Neural-network predictions for real and hypothetical materials (not calculations).

With ML-HSE06, we obtain for the (0 1 0) C17H14O6S surface (P-1, No. 2) (from the bulk band edges) an ionization potential of 5.96 eV.
With ML-r2SCAN, we obtain for the (011) surface of Ba5GeSb2 (Pnma) a specific surface energy of 0.49 J/m².
With ML-r2SCAN, we obtain for NaZnSb (sodium zinc antimonide) (Pnma, No. 62) (absolute temperature 300 K) a κ_lat without phonon-isotope scattering of 1.44 W/mK.
Calculations on the (201) surface of Cu9Sn9Te8Se8 (Cm) with ML-r2SCAN yield a specific surface energy of 0.27 J/m².